Within ML-r2SCAN, Sr6HoSc(BO3)6 (R-3) (at 300 K) is found to have an isotopically pure lattice thermal conductivity of 1.6 W/(m K).